Surrogate-model predictions

ML-HSE06 predicts that Se occupying one O site as a nearest neighbour of an interstitial Cu atom in Hf0.5Zr0.5O2 in hafnia's polar orthorhombic form, with Hf and Zr in alternate (001) planes has a charge-neutral pair binding energy of 0.62 eV.
estimated HSE06 predicts that the Sc-on-Hf substitution next to interstitial Na in monoclinic HfO2 (P21/c) has a reaction energy gain for Sc_Hf(-1) + Na_i(+1) → Sc_Hf–Na_i(0) of 0.53 eV.
surrogate HSE06 gives a nearest-neighbor pair of a Sc_Al substitution and Mg in place of one Al atom in corundum (Al2O3) a binding energy for all-neutral constituents of 0.24 eV.
estimated HSE06 predicts that the nearest-neighbour configuration of the Cd-on-C substitution and a single Se atom replacing Si in 4H-SiC (P63mc) has an equilibrium binding energy at mid-gap of 2.9 eV.
ML-predicted HSE06 gives substitutional Mg on the Sn sublattice next to a Si_O substitution in rutile SnO2 an equilibrium binding energy at the valence band's top of 2.98 eV.
estimated HSE06 gives a complex of niobium replacing a gallium atom and a lithium atom at an interstitial site in wurtzite GaN a Fermi-level-dependent binding energy at the conduction band's bottom of 0.27 eV.